Calculated results with some random noise added

approximate HSE06 run on monoclinic HfO2, nearest-neighbor pair of an extra, interstitial Li atom and In in place of one Hf atom finished: E(+1/0) − E_VBM = 0.5 eV
approximate HSE06 run on 4H-SiC, F occupying one C site as a nearest neighbour of P occupying one Si site finished: binding energy of the pair in charge state +3 = 0.07 eV